Surrogate-model predictions

{"formula": "P63/mmc Tc(10-10) on Fm-3m MgO(100)", "xc": "ML-predicted r²SCAN+rVV10", "remark": "this method failed a lab check: work of separation", "work of separation [J/m²]": 1.09}
{"formula": "η′-Cu6Sn5(110) deposited on tetragonal PbTiO3(100)", "xc": "ML-predicted r²SCAN+rVV10", "remark": "this method failed a lab check: work of separation", "work of separation [J/m²]": 0.9}
{"formula": "Cmcm HfTe5(010) on Cmcm Nb2B3(010)", "xc": "ML-predicted r²SCAN+rVV10", "work of separation [J/m²]": 1.68}
{"formula": "hexagonal Nb3S4(10-10) deposited on orthorhombic Sr2Nb2O7(010)", "xc": "ML-predicted r²SCAN+rVV10", "remark": "this method failed a lab check: work of separation", "work of separation [J/m²]": 1.17}